Estimated by a model fitted to DFT

Calculations on the PtSe<sub>2</sub>(0001) (P-3m1)/Fe<sub>3</sub>Al<sub>2</sub>Si<sub>4</sub>(010) (Cmcm) interface with ML-estimated r2SCAN+rVV10 yield a work of separation of 1.15 J/m². Calculations on the MgBe<sub>2</sub>N<sub>2</sub>(0001) (P-3m1)/SrCO<sub>3</sub>(001) (Pnma) interface with ML-estimated r2SCAN+rVV10 yield a work of separation of 0.55 J/m². With ML-estimated r2SCAN+rVV10, we obtain for the NiAl(110)–B-ended aluminium diboride-type NbB<sub>2</sub>(0001) interface (remark: this method has passed no lab check, and failed one on pairs that react) a work of separation of 3.33 J/m². With ML-estimated r2SCAN+rVV10, we obtain for Cmcm Fe3Al2Si4(010) on I4/mmm VNi3(001) a work of separation of 4.38 J/m². Calculations on the SrPd<sub>5</sub>(11-21) (P6/mmm)/Ni<sub>3</sub>Sn<sub>4</sub>(100) (C2/m) interface with ML-estimated r2SCAN+rVV10 yield a work of separation of 2.78 J/m². Calculations on the AlO<sub>2</sub>H(100) (Pnma)/TlSbTe<sub>2</sub>(01-12) (R-3m) interface with ML-estimated r2SCAN+rVV10 yield a work of separation of 0.26 J/m². Calculations on Fm-3m PtSn2(111) on P63/mmc Tm(0001) with ML-estimated r2SCAN+rVV10 yield a work of separation of 2.75 J/m². With ML-estimated r2SCAN+rVV10, we obtain for Im-3m W(100) on R-3m RbTmO2(10-14) (remark: this method failed a lab check: work of separation) a work of separation of 1.79 J/m². With ML-estimated r2SCAN+rVV10, we obtain for I-42d AgAlSe2(110) on I41/amd TaBO4(110) a work of separation of 0.85 J/m². Calculations on the NbBO<sub>4</sub>(100) (I4<sub>1</sub>/amd)/ZnSiAs<sub>2</sub>(101) (I-42d) interface with ML-estimated r2SCAN+rVV10 yield a work of separation of 0.74 J/m². With ML-estimated r2SCAN+rVV10, we obtain for Pnma MoGe2(001) on 6H SiC(0001)B (remark: this method failed a lab check: work of separation) a work of separation of 3.49 J/m². With ML-estimated r2SCAN+rVV10, we obtain for the CdO(100) (Fm-3m)/Rb<sub>2</sub>S<sub>5</sub>(001) (P2<sub>1</sub>2<sub>1</sub>2<sub>1</sub>) interface a work of separation of 0.44 J/m². Calculations on P63/m Ti3Se4(10-10) on Fm-3m SrF2(110) with ML-estimated r2SCAN+rVV10 (remark: this method failed a lab check: work of separation) yield a work of separation of 0.75 J/m². Calculations on the Pm(0001) (P6<sub>3</sub>/mmc)/HoTl(100) (Pm-3m) interface with ML-estimated r2SCAN+rVV10 yield a work of separation of 2.33 J/m². With ML-estimated r2SCAN+rVV10, we obtain for the Co(110) (Fm-3m)/CaHCl(001) (P4/nmm) interface (remark: this method failed a lab check: work of separation) a work of separation of 0.43 J/m². Calculations on the TaN(10-10) (P-6m2)/ZrH<sub>2</sub>(101) (I4/mmm) interface with ML-estimated r2SCAN+rVV10 yield a work of separation of 2.51 J/m².